Neural-network predictions for possibly hypothetical materials (not first-principles results):

Calculations on La2AsS [P4/mmm] with ML-r2SCAN+rVV10 yield a vl of 4.9 km/s. With ML-r2SCAN with HSE06 band edges, we obtain for the point defect V_Sb in Ga16Sb2As7P7 [F-43m] (growth conditions giving the lowest defect formation energy) (remark: further charges may be stable) a formation energy at the VBM for charge state 0 of 2.2 eV. With ML-r2SCAN, we obtain for lithium orthotantalate [P2/c] a Debye temp. of 513 K. With ML-r2SCAN, we obtain for Sc3SnNb8 [P-31m] a bandwidth of hyperbolic dispersion of 0.00 eV.